Properties predicted by machine learning (not first-principles results)

SnTeSe in #12 by ML-r2SCAN+rVV10 => ω_max 212 cm-1
Li2Se in P4/nmm by ML-r²SCAN => ω_max 457 cm-1
Na₆Ca₃Ge₅O₁₆ in #127 by ML-r²SCAN => ω_max 894 cm-1
Bi₄Al₆O₁₅ in #15 by ML-r²SCAN => ω_max 895 cm-1
Zn₃Mo₄F₂₂ in #12 by ML-r2SCAN+U => ω_max 706 cm-1
BiSnF₇ in #4 by ML-r²SCAN => ω_max 628 cm-1
GeAsSe3 in P21/m by ML-r2SCAN+rVV10 => ω_max 247 cm-1
SrAl₂SiO₆ in #15 by ML-r²SCAN => ω_max 1114 cm-1